Machine-learning estimates, not calculations

Q: What does ML-predicted r2SCAN+rVV10 give for Pmn21 Cu2HgSiSe4(010) on I4/m Ga2Te5(100)?
A: The work of interfacial separation is 0.3 J m⁻².

Task: estimate the ML-predicted r2SCAN+rVV10 result for Pnma LaFeO3(110) on P-3m1 ZrSe2(0001).
Answer: work of interfacial separation 0.33 J m⁻²

Q: What does ML-predicted r2SCAN+rVV10 give for the Ta(110)–GeO<sub>2</sub>(110) (rutile type) interface (remark: this method failed a lab check: a work of adhesion's change between two substrates)?
A: The work of separation (WoS) is 2.54 J m⁻².

Q: What does ML-predicted r2SCAN+rVV10 give for Pd<sub>2</sub>Si(0001) [P-62m] on top of Zr<sub>3</sub>Al<sub>3</sub>C<sub>5</sub>(0001) [P6<sub>3</sub>/mmc]?
A: The work of interfacial separation is 2.92 J m⁻².

Task: estimate the ML-predicted r2SCAN+rVV10 result for the Pd(111)–C49-type HfSi<sub>2</sub>(101) interface (remark: this method has passed no lab check, and failed one on pairs that react).
Answer: work of separation (WoS) 4.18 J m⁻²

Q: What does ML-predicted r2SCAN+rVV10 give for NiAl(110) [Pm-3m] on top of LaPt<sub>2</sub>(100) [Fd-3m]?
A: The work of interfacial separation is 2.88 J m⁻².

Q: What does ML-predicted r2SCAN+rVV10 give for the Ti(0001)–ZrO<sub>2</sub>(−111) (baddeleyite type) interface (remark: this method failed a lab check: a work of adhesion's change between two substrates)?
A: The work of separation (WoS) is 2.57 J m⁻².

Q: What does ML-predicted r2SCAN+rVV10 give for AgIn<sub>5</sub>Se<sub>8</sub>(001) [P-42m] on top of ScF<sub>3</sub>(100) [Pm-3m]?
A: The work of interfacial separation is 0.31 J m⁻².